Machine-learning estimates, not calculations

formula; theory; remark; interfacial work of separation [J/m^2]
P63/mmc C(0001) on P-6m2 GaSe(0001); surrogate r2SCAN+rVV10; this method failed a lab check: work of separation; 0.29